ML-r2SCAN+rVV10 gives Rb2O(110) on B2AsSe(100) (P-4m2) [zincblende (110)] (remark: this method failed a lab check) a work of separation of 0.95 J/m².
ML-HSE gives InFeMg3N4 (space group Pc, #7) a predicted band-gap energy of 2.38 eV.
ML-r2SCAN+rVV10 gives TaCu2AgSe4(100) (space group Pma2, #28) an ionization energy of 4.93 eV.
ML-r2SCAN with HSE06 band edges gives a TaCr2/AlGaN2(10-10) stack (remark: this method failed a lab check) an n-type barrier height of 1.57 eV.
ML-r²SCAN predicts that ordered Zn0.5Hg0.5Te (space group Pmn21, #31) has a heat of formation of -0.37 eV atom⁻¹.
ML-HSE gives Si on Sn's site in Si2SnGeO8 (space group I41/a) (remark: further charges may be stable) a (0/−) CTL above the VBM of 4.48 eV.
ML-r²SCAN predicts that a-ZrYTaOx (Zr:Y:Ta = 79:16:5) (remark: a learned potential made the glass) has a static dielectric constant of 23.2.
ML-r²SCAN predicts that Mg5Cu2Pd5 (space group P-4) has a predicted band-gap energy of 0.00 eV.